Machine-learning estimates for possibly hypothetical materials.

formula & method & remark & work of separation [J/m²] \\
\hline
AgMg(110)/ZnO(10−10) stack & ML-r2SCAN+rVV10 & this method failed a lab check & 1.60 \\